formula & functional & remark & electron barrier height [eV] \\
\hline
1L-BiOBr contacted by Ti2CCl2 & ML-r²SCAN+rVV10 with HSE06 band edges & this method failed a lab check & -0.09 \\
1L-ZrS2 contacted by gold(100) & ML-r²SCAN+rVV10 with HSE06 band edges & this method failed a lab check & 0.36 \\
1L-MoS2 contacted by cadmium(10-10) & ML-r²SCAN+rVV10 with HSE06 band edges & this method failed a lab check & 0.35 \\
monolayer WS2 on Hf(10-10) & ML-r²SCAN+rVV10 with HSE06 band edges & this method failed a lab check & 0.84 \\
1L-ZrSe2 contacted by hafnium ditelluride & ML-r²SCAN+rVV10 with HSE06 band edges & this method failed a lab check & 0.23 \\
1L-MoTe2 contacted by tin(100) & ML-r²SCAN+rVV10 with HSE06 band edges & this method failed a lab check & 0.56 \\
1L-PdS2 contacted by tantalum carbide (100) & ML-r²SCAN+rVV10 with HSE06 band edges & this method failed a lab check & 0.62 \\
1L-Bi2Te3 contacted by platinum ditelluride & ML-r²SCAN+rVV10 with HSE06 band edges & this method failed a lab check & -0.56 \\
1L-MoSi2N4 contacted by nickel(111) & ML-r²SCAN+rVV10 with HSE06 band edges & this method failed a lab check & 0.23 \\
1L-PbI2 contacted by tantalum(100) & ML-r²SCAN+rVV10 with HSE06 band edges & this method failed a lab check & 1.16 \\
1L-SnS contacted by ruthenium aluminide (110) & ML-r²SCAN+rVV10 with HSE06 band edges & this method failed a lab check & 0.92 \\
1L-ZrNCl contacted by rhodium(111) & ML-r²SCAN+rVV10 with HSE06 band edges & this method failed a lab check & 0.25 \\
1L-GeS contacted by arsenic(01-12) & ML-r²SCAN+rVV10 with HSE06 band edges & this method failed a lab check & 1.30 \\
1L-ZrS3 contacted by zirconium nitride (100) & ML-r²SCAN+rVV10 with HSE06 band edges & this method failed a lab check & 0.19 \\
1L-MoSe2 contacted by indium(001) & ML-r²SCAN+rVV10 with HSE06 band edges & this method failed a lab check & 0.53 \\
1L-Bi2Se3 contacted by HfSiS & ML-r²SCAN+rVV10 with HSE06 band edges & this method failed a lab check & -0.56 \\
1L-BiOI contacted by nickel monoaluminide (110) & ML-r²SCAN+rVV10 with HSE06 band edges & this method failed a lab check & -0.17 \\
monolayer BiOCl on ZrTe2 & ML-r²SCAN+rVV10 with HSE06 band edges & this method failed a lab check & 0.32 \\
1L-WSe2 contacted by nickel(100) & ML-r²SCAN+rVV10 with HSE06 band edges & this method failed a lab check & 0.84 \\
1L-ZrSe2 contacted by Pt3Sn(111) & ML-r²SCAN+rVV10 with HSE06 band edges & this method failed a lab check & 0.33 \\
monolayer SnO on MoSi2(110) & ML-r²SCAN+rVV10 with HSE06 band edges & this method failed a lab check & 1.62 \\
1L-Sb2Te3 contacted by rhenium(0001) & ML-r²SCAN+rVV10 with HSE06 band edges & this method failed a lab check & -0.36 \\
1L-h-BN contacted by ruthenium(10-11) & ML-r²SCAN+rVV10 with HSE06 band edges & this method failed a lab check & 2.41 \\
1L-arsenene contacted by vanadium nitride (100) & ML-r²SCAN+rVV10 with HSE06 band edges & this method failed a lab check & 0.35 \\
1L-GaS contacted by iron(110) & ML-r²SCAN+rVV10 with HSE06 band edges & this method failed a lab check & 0.74 \\
1L-SnS contacted by nickel monoaluminide (110) & ML-r²SCAN+rVV10 with HSE06 band edges & this method failed a lab check & 0.99 \\
monolayer MoSi2N4 on Ga(010) & ML-r²SCAN+rVV10 with HSE06 band edges & this method failed a lab check & 0.79 \\
monolayer GeSe on Ni(100) & ML-r²SCAN+rVV10 with HSE06 band edges & this method failed a lab check & 0.80 \\
1L-PtSe2 contacted by tantalum diselenide & ML-r²SCAN+rVV10 with HSE06 band edges & this method failed a lab check & 1.29 \\
1L-MoSSe (Se side down) contacted by lead(110) & ML-r²SCAN+rVV10 with HSE06 band edges & this method failed a lab check & 0.55 \\
1L-MoSe2 contacted by zinc(10-10) & ML-r²SCAN+rVV10 with HSE06 band edges & this method failed a lab check & 0.71 \\
monolayer SnO on PdBi2 & ML-r²SCAN+rVV10 with HSE06 band edges & this method failed a lab check & 1.54 \\